# Output of a DFT surrogate for known or invented materials (not calculations)

With ML-r2SCAN, we obtain for a neutral v_O center in C12H10N2O3 (P-1) (O-rich) a formation energy E_f of 1.8 eV.
Calculations on CuBTi2O6 (C2/m) with ML-r2SCAN (remark: without LO-TO splitting) yield a top zone-centre optical mode of 1143 cm⁻¹.
With ML-r2SCAN+rVV10, we obtain for monolayer Sb2Te3 on Mg(10-10) a W_ad (unrelaxed) of 0.8 J/m^2.
With ML-r2SCAN, we obtain for the interface between Pt3Nb and SiO2 (remark: a learned potential made the glass; this method failed a lab check) an effective workfunction Φ_eff of 4.7 eV.
Calculations on P63/mmc WSe2(0001) on I4/mcm SrS2(112), fit 3 with ML-r2SCAN+rVV10 with HSE06 band edges yield a valence band offset of WSe2 with respect to SrS2 of -0.6 eV.
With ML-r2SCAN+rVV10, we obtain for amorphous Al56Ta44 oxide (remark: a learned potential made the glass) an energy of formation ΔE_f of -3.1 eV atom⁻¹.
Calculations on Al4CuIr2 (R-3m) with ML-r2SCAN yield a formation energy from the elements of -0.8 eV atom⁻¹.
With ML-HSE06 with spin-orbit coupling, we obtain for Zn3SSe2 (Fdd2) a predicted bandgap of 2.6 eV.
Calculations on TiSb2 on top of β-Ga2O3(100) with ML-r2SCAN yield an interface energy of -1.3 J/m^2.
Calculations on Al on Mg's site in MgO (P63mc) with ML-HSE06 (remark: further charges may be stable) yield an E(+/0) - E_VBM of 5.4 eV.
Calculations on KTaO3/NaNbO3 on KTa0.5Sb0.5O3(001) with an ML model of a dielectric-dependent hybrid + spin-orbit coupling (remark: this method failed a lab check) yield a valence band offset of KTaO3 with respect to NaNbO3 of -0.2 eV.
Calculations on a tetragonal FePt(001)/cubic ZnTe(100) stack with ML-r2SCAN+rVV10 (remark: this method failed a lab check) yield a W_sep of 2.0 J/m^2.
With an ML model of a learned potential, we obtain for a-Si0.65Sc0.3Ti0.05O0.984N0.578 a volumetric mass density of 3.0 g/cm^3.
Calculations on a S_i center in Hg2BaS3 (Imm2) with ML-HSE06 (remark: further charges may be stable) yield an E(+/0) - E_VBM of 0.5 eV.
Calculations on Lu2Sr2GeO7 (C2/c) (temperature: 300) with ML-r2SCAN yield an isotopically pure average lattice thermal conductivity at 300 K (r2SCAN, BTE) of 2.1 W m-1 K-1.
With ML-r2SCAN, we obtain for W15OsSc16N48 (C2/c) (T = 300 K) a κ_lat without phonon-isotope scattering of 7 W m-1 K-1.
With ML-r2SCAN+rVV10, we obtain for bilayer AgC6N6H4O2 (remark: this method failed a lab check) a work of separation W_sep of 0.26 J/m^2.
Calculations on Re(0001) deposited on TaC(110) with ML-r2SCAN+rVV10 (remark: this method failed a lab check) yield a W_sep of 5.3 J/m^2.
With an ML model of a dielectric-dependent hybrid + spin-orbit coupling, we obtain for the β-AlGaO3/β-Ga2O3 interface, coherently strained to (001)-oriented β-Al0.5Ga1.5O3 (remark: this method failed a lab check) a conduction band offset of β-Ga2O3 with respect to β-AlGaO3 of -0.9 eV.
Calculations on Ag8MgHf2Se9 (I-4) with ML-r2SCAN+rVV10 (remark: without LO-TO splitting) yield a top zone-centre optical mode of 279 cm⁻¹.
With ML-r2SCAN, we obtain for Hf2CaRaO6 (Pbca) a formation energy from the elements of -3.6 eV atom⁻¹.
Calculations on a SnZnCu2Te2O2(110) slab (C2) with ML-r2SCAN yield a surface formation energy of 0.3 J/m^2.
Calculations on OsB2 on top of Si(001) with ML-r2SCAN yield an interface energy of 1.4 J/m^2.
With ML-r2SCAN+rVV10, we obtain for P4H3N5 (P2_1/c) an average electron effective mass of 2.1 mₑ.